Approximate values: calculated results with some random noise added.

Question: For the IrGe(001)/CaMoO4(001) interface (remark: this method failed a lab check: work of separation), what is the W_sep in approximate r²SCAN+rVV10? Answer: about 0.97 J/m2.
Method: approximate HSE06 + spin-orbit coupling; property: conduction-band offset (AlAs0.375Sb0.625 minus In0.875Al0.125As); structure: the In0.875Al0.125As–AlAs0.375Sb0.625 heterointerface on AlAs0.375Sb0.625(001); value: 0.8 eV.
Approximate HSE06 | substitutional B adjacent to substitutional Ge in C (carbon) (Fd-3m, no. 227) | binding energy of the complex (positive if bound) for neutral defects | 0.8 eV
The approximate HSE06 binding energy of the complex (positive if bound) for neutral defects for a Ga-for-Zr substitution adjacent to a Ti-for-Zr substitution in monoclinic zirconium dioxide is about 0.33 eV.
Turning to a B-for-Si substitution adjacent to a Mg-for-Si substitution in 4H-silicon carbide (P63mc, no. 186) (remark: B_Si–Mg_Si can rearrange into a lower defect), the approximate HSE06 ε(2−/−) − Ev amounts to about 1.1 eV.
Within approximate r²SCAN, the binding energy of the complex (positive if bound) for F_O (q = +1) + Vac_O (q = 0) → (F_O–Vac_O) (q = +1) for a F-for-O substitution adjacent to an O vacancy defect in o-hafnia (Pca21, no. 29) comes to -0.56 eV.
Here the energy of the interstitial configuration at the interface, measured from the primary interface site for F in an interfacial interstitial site of the Si0.5Ge0.5/Ge(001) heterostructure (1.55×10¹⁴ per cm²) (remark: the alloy is an ordered stand-in) is given by approximate HSE06 as about 0.0 eV.
The approximate r²SCAN+rVV10 W_sep for the Ir(111)/TiSb2(112) interface is 3.37 J/m2.
Next is O in an interfacial interstitial site of the Ge-on-Si(111) heterostructure (1.95×10¹⁴ per cm²), where approximate r²SCAN puts the E_seg (from bulk Ge) at -1.37 eV.
Next is Zn-vacancy-assisted migration of Zn-site Ca in wurtzite zinc(II) oxide (charge state -2), where approximate HSE06 puts the E_mig within the (0 0 1) plane at about 1.43 eV.
